Rough figures, taken from calculations and perturbed at random.

The entry for a Ca(111)/CaAgP(0001) stack (remark: this method failed a lab check: a barrier's change between two metals on one substrate) records the approximate r2SCAN+rVV10 with HSE06 band edges p-type SBH as about 0.4 eV.
Next is the crystalline ZrAlN₂/a-ZrO₂ interface, interfacial oxygen 2 nm⁻² (remark: a learned potential made the glass), where approximate r2SCAN meta-GGA puts the unrelaxed work of adhesion at about 4.23 J/m2.
For a system consisting of a C–Ta defect pair (C_{O}–Ta_{Zr}) in baddeleyite (zirconium oxide), the approximate r2SCAN meta-GGA lowest energy found at a separation of 4.47 Å relative to the nearest-neighbor pair (charge state -1) is 0.58 eV.
Density functional theory with approximate r2SCAN meta-GGA puts the migration energy in the (0 0 1) plane for Ta-vacancy-assisted migration of Ta-site Mo in tantalum mononitride (P6̄m2, WC-type) at about 4.0 eV.
[approximate HSE06 hybrid DFT] The association energy for Zn_{Si}× + Vac_{Si}× -> (Zn_{Si}-Vac_{Si})× (> 0 is attractive) for a Zn–vacancy defect pair (Zn_{Si}–Vac_{Si}) in diamond cubic elemental silicon is about 2.57 eV.
Approximate r2SCAN+rVV10 with HSE06 band edges | a vertical MoₓW₁₋ₓS₂ (x = 0.75)/SnSe₂ heterostructure of monolayers | conduction band offset ΔE_c (positive if lower in SnSe₂) | 0.76 eV
Applied to In in place of Ge or Si at the interface of Si0.5Ge0.5 on Si(110) (0.6×10¹⁴ per cm²) (remark: the alloy is an ordered stand-in), approximate r2SCAN meta-GGA gives the impurity energy at the interface relative to the Si interior as about -0.23 eV.
For Ge on In's site next to Mg on In's site in bixbyite In2O3 (Ia-3), the approximate HSE06 hybrid DFT association energy for Fermi level in the middle of the gap (> 0 is attractive) is about 0.60 eV.
This section concerns a Ga vacancy defect (Vac_{Ga}) in zinc blende gallium(III) antimonide (F4̄3m), whose charge-state transition level (2-/3-) under the CBM in approximate HSE06 hybrid DFT is about 0.0 eV.
Approximate r2SCAN+rVV10 with HSE06 band edges | a vertical HfSeS/GeSe heterostructure of monolayers (remark: this method failed a lab check: barrier for holes) | valence band offset ΔE_v (positive if lower in HfSeS) | 0.69 eV
System: Fm-3m Co2MnSi(110) on P-4m2 InGaP2(100) [zincblende (110)] (remark: this method failed a lab check: a barrier's change between two metals on one substrate); functional: approximate r2SCAN+rVV10 with HSE06 band edges; p-type SBH: about 1.4 eV.
Going by approximate r2SCAN meta-GGA, the charge-state transition level (+/0) referenced to the VBM for a P–Y defect pair (P_{Ge}–Y_{Ge}) in quartz-type germanium oxide should be 0.30 eV.
Approximate HSE06 hybrid DFT predicts the conduction band offset ΔE_c (positive if lower in In₀.₅Ga₀.₅P) for the interface of In₀.₅Al₀.₅P grown on (001) In₀.₅Ga₀.₅P to be about 0.2 eV.
Within the approximate PBE0 approximation, the charge-state transition level (+/0) referenced to the VBM for a Ti–Y defect pair (Ti_{Hf}–Y_{Hf}) in ordered Hf₀.₅Zr₀.₅O₂ (Pc, ordered arrangement of the alloy atoms) (remark: the host may rearrange around Ti_Hf–Y_Hf(+1)) takes the value about 0.7 eV.
The approximate HSE06 hybrid DFT value of the maximum E_saddle among steps that move the dopant for In-vacancy-assisted migration of In-site B in indium sesquioxide (Ia3̄, bixbyite, triply negative) is about 2.3 eV.
